Estimates, from a fitted model

# ML-estimated E_g [electron volts]; ML-estimated room-temperature thermal conductivity [W/m·K]; ML-estimated static dielectric constant; ML-estimated volume per atom [Å³]
O16 S4 Tb2 Zn1: 6.56 1.77 7.6 13.2
Li2SeS3: 2.21 1.65 10.7 19.2
Cd₀.₉₅Mn₀.₀₅Se: 1.93 4.19 10.0 28
Ga1 Hf4 Na1 O10: 5.35 2.39 18.2 12.2
Cd2 Ga1 S5 Y1: 2.79 1.37 12.6 23
Na₀.₉Li₀.₁Nb₂PO₁₀: 3.31 1.68 16.9 14.2
Eu₀.₉₇Ba₀.₀₃H₂: 1.84 3.22 12.2 14.4
Na2Mo3Se3O16: 3.16 1.64 15.1 14.1